Estimates from a network trained on simulations for real and hypothetical materials (not first-principles results)

ML-r2SCAN+rVV10 run on GdAlO3(001) [Pnma]/InN(10-10) [P63mc] finished: shortest interatomic distance across the interface = 2.1 Å
ML-r2SCAN+rVV10 run on CaMg2Sb2(0001) [P-3m1]/ScNbO4(010) [P2/c] finished: shortest interatomic distance across the interface = 2.0 Å
ML-r2SCAN+rVV10 run on Ti3SiC2(0001) [P63/mmc]/CuPN2(100) [I-42d] finished: shortest interatomic distance across the interface = 2.0 Å
ML-r2SCAN+rVV10 run on ZrTe3(001) [P21/m]/MgB2(10-11) [P6/mmm] finished: shortest interatomic distance across the interface = 2.4 Å
ML-r2SCAN+rVV10 run on Nb(111) [Im-3m]/BaMg2Sb2(0001) [P-3m1] finished: shortest interatomic distance across the interface = 2.8 Å
ML-r2SCAN+rVV10 run on Pnma IrSi(101) on Fm-3m Cu(111) finished: shortest interatomic distance across the interface = 2.2 Å
ML-r2SCAN+rVV10 run on Li(100) [Im-3m]/NiSi2(110) [Fm-3m] finished: shortest interatomic distance across the interface = 2.5 Å
ML-r2SCAN+rVV10 run on RuAl(100) [Pm-3m]/Cs2TeCl6(100) [Fm-3m] finished: shortest interatomic distance across the interface = 2.4 Å
ML-r2SCAN+rVV10 run on KAlF4(001) [P4/mbm]/TaAs(103) [I41md] finished: shortest interatomic distance across the interface = 3.3 Å
ML-r2SCAN+rVV10 run on In2O3(100) [Ia-3]/BaZrO3(100) [Pm-3m] finished: shortest interatomic distance across the interface = 2.0 Å
ML-r2SCAN+rVV10 run on TaN(100) [Fm-3m]/YPO4(100) [I41/amd] finished: shortest interatomic distance across the interface = 2.2 Å
ML-r2SCAN+rVV10 run on Pm-3m TiTc(110) on Pnma YF3(010) finished: shortest interatomic distance across the interface = 2.1 Å